TlInSe2 (thallium indium selenide) (P6_3/mmc), calculated at 300 K by ML-DFT-r2SCAN → monoisotopic lattice thermal conductivity 0.95 W/(m K)
intermetallic PdHf6Fe3 (P2_1/m), (30-2) surface by ML-DFT-r2SCAN → workfunction 4.04 eV
BaCaAgF7 (P21/c) by ML-DFT-HSE06 → predicted energy gap 2.86 eV
Sr3Eu2Bi4B6O24 (Im-3m) by ML-DFT-r2SCAN → bulk resistivity at room temperature 77 micro-ohm cm
YCuOSe (P4/nmm), Y-on-Cu antisite by ML-r²SCAN with HSE06 band edges (remark: further charges may be stable) → ε(0/-) − Ev 2.05 eV
VNi14Mo7IO40 (P2_12_12_1), temperature: 300 by ML-DFT-r2SCAN → average LTC at room temperature excluding isotope scattering, from r2SCAN Boltzmann transport calculations 2.88 W/(m K)
CdSnP2 (cadmium tin phosphide) (I-42d), neutral vacancy on the P sublattice, P-rich limit by ML-DFT-r2SCAN → formation energy E_f 1.72 eV
Sn3V/a-ZrO2 stack by ML-DFT-r2SCAN (remark: a learned potential made the glass; this method failed a lab check) → effective workfunction Φ_eff 4.19 eV
Ti(0001) deposited on RuB2(110) (ruthenium diboride type) by ML-r²SCAN+rVV10 (remark: this method failed a lab check) → interfacial cleavage energy 5.48 J/m²
monoclinic Ga2O3(100)/cubic PbSe(110) heterostructure by ML-r²SCAN+rVV10 with HSE06 band edges → valence-band edge of Ga2O3 above that of PbSe -3.11 eV
BiAs7 (bismuth arsenide) (P-43m), (111) surface by ML-DFT-r2SCAN → γ_surf 0.23 J/m²
In0.3125Ga0.6875As/In0.75Al0.25As on InAs(110) by ML-HSE06+SOC (remark: this method failed a lab check) → valence-band edge of In0.3125Ga0.6875As above that of In0.75Al0.25As 0.27 eV